| Formula | Theory | Remark | ρ [g/cm3] |
|---|---|---|---|
| amorphous P81Cu19 oxynitride with 39% N | ML-r2SCAN+rVV10 | a learned potential made the glass | 3.09 |
| amorphous 88Al2O3·12Nb2O5 | ML-r2SCAN+rVV10 | a learned potential made the glass | 3.51 |
| amorphous In32Ag11As34S23 | ML-r2SCAN+rVV10 | a learned potential made the glass | 5.75 |
| amorphous 70SiO2·25Al2O3·5WO3 | ML-r2SCAN+rVV10 | a learned potential made the glass | 2.66 |
| amorphous Sb42S58 | ML-r2SCAN+rVV10 | a learned potential made the glass | 4.12 |
| amorphous 36.1Ga2O3·63.9ZrO2 | ML-r2SCAN+rVV10 | a learned potential made the glass | 5.32 |
| amorphous 65SnO2·22.7In2O3·7.4SiO2·4.9WO3 | ML-r2SCAN+rVV10 | a learned potential made the glass | 6.49 |
| amorphous Co50Lu40Hf10 | ML-r²SCAN | a learned potential made the glass | 11.28 |
| amorphous Ti77Bi23 oxide | ML-r2SCAN+rVV10 | a learned potential made the glass | 5.34 |
| amorphous Fe66Si9B25 | ML-r²SCAN | a learned potential made the glass | 6.91 |
| amorphous Ge21Sn10Se48Te21 | ML-r2SCAN+rVV10 | a learned potential made the glass | 4.83 |
| amorphous Zr50C23Sr10Ni17 | ML-r²SCAN | a learned potential made the glass | 5.98 |
| amorphous Pb78Al22 oxide | ML-r2SCAN+rVV10 | a learned potential made the glass | 7.39 |
| amorphous 51.5In2O3·27.3WO3·15.2GeO2·6.1SiO2 | ML-r2SCAN+rVV10 | a learned potential made the glass | 6.52 |
| amorphous Co48B52 | ML-r²SCAN | a learned potential made the glass | 7.19 |
| amorphous 88.2SnO2·7.5Ga2O3·4.3ZnO | ML-r2SCAN+rVV10 | a learned potential made the glass | 6.43 |
| amorphous W37Hf24Ti22Al17 | ML-r²SCAN | a learned potential made the glass | 12.04 |
| amorphous Sr56Ti23Ta21 oxide | ML-r2SCAN+rVV10 | a learned potential made the glass | 5.19 |
| amorphous Hf23Fe7As40Te30 | ML-r2SCAN+rVV10 | a learned potential made the glass | 7.30 |
| amorphous Si40As30Ag30 oxide | ML-r2SCAN+rVV10 | a learned potential made the glass | 4.20 |
| amorphous As15Ga14Se71 | ML-r2SCAN+rVV10 | a learned potential made the glass | 4.46 |
| amorphous 37.2Ta2O5·28.1Nb2O5·34.7ZrO2 | ML-r2SCAN+rVV10 | a learned potential made the glass | 6.01 |
| amorphous Sr37Si38Bi25 oxide | ML-r2SCAN+rVV10 | a learned potential made the glass | 5.00 |
| amorphous Hf53Ge47 oxide | ML-r2SCAN+rVV10 | a learned potential made the glass | 6.86 |